## Cu3BrCo2 (space group C2/c)
ML-r2SCAN results
formation energy: 0.07 eV/atom